Estimated by a model fitted to DFT

ML-predicted r2SCAN+rVV10 run on Im-3m Na(100) on P-3m1 MgI2(0001) (remark: this method failed a lab check: work of separation) finished: work of separation = 0.17 J m-2
ML-predicted r2SCAN+rVV10 run on cubic NbO(100)/hexagonal WN(10-10) finished: work of separation = 4.43 J m-2
ML-predicted r2SCAN+rVV10 run on Fm-3m MgO(100) on P-4m2 InGaP2(100) [zincblende (110)] finished: work of separation = 0.39 J m-2
ML-predicted r2SCAN+rVV10 run on P6/mmm MgB2(10-11) on P4mm PbTiO3(210) (remark: this method failed a lab check: work of separation) finished: work of separation = 1.93 J m-2
ML-predicted r2SCAN+rVV10 run on CuZn(110) deposited on niobium monoxide-type NbO(110) (remark: this method has passed no lab check, and failed one on pairs that react) finished: work of separation = 2.44 J m-2
ML-predicted r2SCAN+rVV10 run on P4/mmm TiAlN2(110) [rock salt (100)] on P6/mmm YGa2(11-20) finished: work of separation = 1.31 J m-2
ML-predicted r2SCAN+rVV10 run on hexagonal MnBi(10-10)/cubic ThRh3(100) finished: work of separation = 3.44 J m-2
ML-predicted r2SCAN+rVV10 run on hexagonal WS2(0001)/cubic Li2Se(111) finished: work of separation = 0.27 J m-2
ML-predicted r2SCAN+rVV10 run on cubic Co2MnSn(100)/cubic LuMg(100) finished: work of separation = 3.87 J m-2
ML-predicted r2SCAN+rVV10 run on rhombohedral ZnTiO3(10-14)/cubic CsAu(110) finished: work of separation = 0.51 J m-2
ML-predicted r2SCAN+rVV10 run on Pm-3m SmRh(100) on P4/mmm MnIr(112) finished: work of separation = 4.21 J m-2
ML-predicted r2SCAN+rVV10 run on cubic LuPd(110)/trigonal GeO2(10-10) (remark: this method failed a lab check: work of separation) finished: work of separation = 3.78 J m-2
ML-predicted r2SCAN+rVV10 run on Pm-3m ScRh3(110) on Pmn21 AgCd2GaS4(100) (remark: this method failed a lab check: work of separation) finished: work of separation = 2.29 J m-2
ML-predicted r2SCAN+rVV10 run on cubic Al(100)/cubic Sc4C3(110) (remark: this method failed a lab check: work of separation) finished: work of separation = 2.12 J m-2
ML-predicted r2SCAN+rVV10 run on cubic LaPd3(100)/tetragonal CuAlTe2(110) (remark: this method failed a lab check: work of separation) finished: work of separation = 1.89 J m-2
ML-predicted r2SCAN+rVV10 run on orthorhombic SrRuO3(100)/trigonal PtSe2(0001) finished: work of separation = 0.92 J m-2